Values estimated by a neural network for possibly hypothetical materials

Calculations on Mo on Nb's site in LuNbO4 (space group I41/a) with ML-r²SCAN with HSE06 band edges (remark: further charges may be stable) yield an ε(0/+1) − E$_v$ of 3.6 eV.
With ML-r2SCAN meta-GGA, we obtain for Ba3Pr6Zn10Hg5S27 (space group I4/mcm) (temperature: 300) an isotopically pure average lattice thermal conductivity at room temperature (r2SCAN, BTE) of 0.8 W/(m·K).
With ML-r²SCAN+rVV10 with HSE06 band edges, we obtain for Pa-3 RuTe2(110) on Cc Ga2S3(010) a band offset VBM(RuTe$_2$) − VBM(Ga$_2$S$_3$) of 0.5 eV.
With ML-r²SCAN with hybrid band edges, we obtain for amorphous La0.5Gd0.5O1.09N0.27 on GaN (remark: a learned potential made the glass; this method failed a lab check) a band offset CBM(La$_{0.5}$Gd$_{0.5}$O$_{1.09}$N$_{0.27}$) − CBM(GaN) of 0.9 eV.
With ML-r2SCAN meta-GGA, we obtain for AgHgInTe$_3$ (space group #122) an ε$_∞$ (r2SCAN) of 12.
With ML-r2SCAN meta-GGA, we obtain for VMn$_4$Co$_{14}$ (010) (space group #2) a specific surface energy of 2.5 J m⁻².
Calculations on cubic PbS (100) deposited on monoclinic HfZrO$_4$ (001) [ferroelectric hafnia (100)] with ML-r²SCAN+rVV10 with HSE06 band edges yield a band offset VBM(PbS) − VBM(HfZrO$_4$) of 3.2 eV.
With ML-r²SCAN on a learned potential's paths, we obtain for Ca interstitial migration in CaCu$_2$F$_6$ (space group #12) (path: the easiest) a migration barrier E$_m$ of 1.1 eV.